Surrogate-model predictions

## monoclinic HfO2, Ba_Hf-Li_Hf pair
ML-estimated HSE06 results
remark: shallow levels aren't counted
E(0/-1) − E_VBM: 0.98 eV

## Y3Al5O12 (Ia-3d), B interstitial carrying total charge -1, garnet
ML-estimated r2SCAN results
migration barrier: 1.33 eV

## bixbyite Sc2O3, P on the Sc sublattice next to the Sc vacancy
ML-estimated HSE06 results
charge-conserving binding energy for P_Sc(+2) + v_Sc(0) → P_Sc–v_Sc(+2): 1.16 eV

## GaN, interstitially diffusing As [+1], wurtzite
ML-predicted HSE06 results
kinetic barrier to long-range diffusion: 0.98 eV

## zinc-blende CdTe, interstitial Sb [+1]
estimated r2SCAN results
migration barrier: 0.62 eV

## β-Ga2O3, W on Ga's site next to interstitial K
ML-HSE06 results
stabilization energy of the pair in W_Ga(+3) + K_i(+1) → W_Ga–K_i(+4): -1.02 eV

## zinc-blende InP, Li_In-Se_P complex
estimated HSE06 results
binding energy at E_F = mid-gap: 1.01 eV

## ZnTe, interstitial Mo, q = +4, zinc-blende
surrogate r2SCAN results
migration barrier: 1.45 eV

## TiO2, -2 state of the interstitial Te atom, rutile
surrogate r2SCAN results
hopping barrier for long-range diffusion: 1.51 eV

## rhombohedral perovskite LaAlO3, vanadium interstitial adjacent to the manganese interstitial
ML-HSE06 results
remark: shallow levels aren't counted
transition level ε(-/2-) measured from the VBM: 5.23 eV

## silicon, complex of Bi substituting for Si and substitutional Zr on the Si site at nearest-neighbour separation
estimated HSE06 results
remark: shallow levels aren't counted
+1/0 transition level relative to the CBM (downward): 0 eV

## zinc-blende GaAs (F-43m), single C atom replacing As as a nearest neighbour of a single Na atom replacing Ga
ML-estimated HSE06 results
reaction energy gain for C_As(-1) + Na_Ga(-2) → C_As–Na_Ga(-3): -0.47 eV

## monoclinic ZrO2, oxygen atom occupying a zirconium site paired with an extra, interstitial sodium atom
surrogate HSE06 results
binding energy for O_Zr(+2) + Na_i(+1) → O_Zr–Na_i(+3): 0.63 eV

## Hf0.5Zr0.5O2 in hafnia's polar orthorhombic form, with Hf and Zr in alternate (001) planes, first-neighbour pair formed by the In-on-Zr substitution and Zn on the Zr sublattice
estimated HSE06 results
binding energy (positive if they attract) (Fermi level at mid-gap): -0.17 eV

## α-Al2O3, Fe(i) carrying total charge +1
ML-HSE06 results
activation energy for migration: 2.56 eV

## 4H-SiC (P63mc), O on C's site next to Sc on Si's site
ML-estimated HSE06 results
binding energy for O_C(0) + Sc_Si(-1) → O_C–Sc_Si(-1): 1.57 eV

## LiTaO3 (R3c), interstitial H atoms carrying total charge -1, rhombohedral
estimated HSE06 results
kinetic barrier to long-range diffusion: 0.76 eV

## rutile SnO2, single Li interstitial in the first coordination shell of the Sn monovacancy
surrogate HSE06 results
remark: shallow levels aren't counted
+1/0 level below the conduction band minimum: 1.53 eV

## romarchite (SnO), Be_Sn-F_O complex
estimated HSE06 results
complex binding energy for total charge +1: 0.3 eV

## diamond-cubic Ge, interstitial vanadium complexed with substitutional Sn
ML-HSE06 hybrid DFT results
remark: shallow levels aren't counted
(2+/+) double donor level above the valence band: 0.25 eV

## ZnSe, +2 state of Ta on interstitial sites, zinc-blende
estimated r2SCAN results
migration barrier: 1.27 eV

## β-Si3N4 (P63/m), Be atom occupying a Si site next to a vacant Si site
ML-estimated HSE06 results
association energy for Be_Si(-2) + v_Si(-4) → Be_Si–v_Si(-6): -2.83 eV

## BN (F-43m), substitutional Mg on the B site as a nearest neighbour of Y substituting for B
ML-estimated HSE06 results
remark: shallow levels aren't counted
+1/0 thermodynamic level below the CBM: 5.07 eV

## GaSb, diffusing Hf interstitials, q = +2, zinc-blende
ML-estimated r2SCAN results
diffusion barrier: 1.61 eV